Estimates, from a fitted model

# ML-estimated refractive index; ML-estimated electronic dielectric constant; ML-estimated ΔH_f [eV/at.]; ML-estimated room-temperature thermal conductivity [W/m·K]; ML-estimated Debye temperature θ_D [K]
P2₁3 K₂Mg₂Se₃O₁₂ 1.60, 2.63, -1.66, 1.99, 368
Cd(BH₃)₂Cl₂ 1.66, 2.87, -0.39, 1.13, 212
Zn2Si2Ge2Pb5O15 2.06, 4.04, -1.90, 1.23, 290
CsCuH3 1.86, 3.43, -0.15, 1.49, 185
Fe₀.₈Ba₀.₂BF₅ 1.38, 1.91, -2.96, 1.78, 346
F-43m GeC 2.74, 7.3, 0.11, 623, 754
Pb₀.₂₈₇Sn₀.₂₆₅Cd₀.₂₇₃Mg₀.₁₇₅F₂ 1.70, 2.90, -2.58, 0.75, 243
FeBr3H12O6 1.68, 2.84, -0.99, 1.69, 262
RbBH₃COF₉ 1.31, 1.72, -2.29, 0.83, 230
K3Ca2Mg3H2Br11 1.71, 2.94, -1.86, 0.86, 193
Na3MgVCO7 1.66, 2.73, -2.29, 1.79, 462
BaCe₀.₆Y₀.₃In₀.₁S₀.₇O₂.₁ 2.10, 4.38, -3.20, 1.87, 319
NbAgN₂ 3.85, 12.1, -0.48, 7.4, 342
FeCl₃SeO₂ 1.97, 3.95, -0.99, 1.62, 203
Ca₃Sb₀.₅Pb₀.₅N 3.24, 10.7, -1.08, 1.87, 349
Cs₂NiS₂O₁₂H₈ 1.52, 2.35, -1.44, 1.15, 270
I4̄2d KSbH₂O₄ 1.65, 2.76, -1.55, 1.96, 344
LiCa₄DyAs₆O₁₃ 1.87, 3.51, -2.30, 1.73, 343
P2₁/c BaSbO₃F 1.75, 3.06, -2.58, 2.16, 317
CaSn(MnO₃)₂ 2.24, 4.84, -2.29, 3.13, 499
SrZn2P2H4O10 1.66, 2.80, -2.11, 1.47, 442
NaHWO₄ 1.69, 2.87, -1.99, 1.92, 297
SrMnIrO₆ 2.58, 6.1, -1.70, 5.0, 337
ZnInO₃ 2.04, 3.94, -1.77, 11.4, 428
Rb₂Mn₃V₂CO₁₁ 1.87, 3.47, -2.22, 1.66, 363
CsCoI₃ 2.02, 3.99, -0.94, 0.59, 108
CoAsH₇C₂O₈ 1.64, 2.74, -1.04, 1.46, 357
C₆CoCs₃N₆ 1.57, 2.61, -0.22, 1.49, 197
Ni(BeN)₂ 2.56, 6.5, -0.77, 23.7, 718
Ca₁₈Al₂ZnSe₇S₁₅ 2.26, 4.88, -2.17, 2.11, 345
NF3 1.28, 1.84, -0.56, 2.02, 139
Ca₀.₃₈Mg₀.₀₀₆₂Zn₀.₃₀₃₈Ba₀.₃₁F₂ 1.48, 2.16, -3.72, 1.47, 339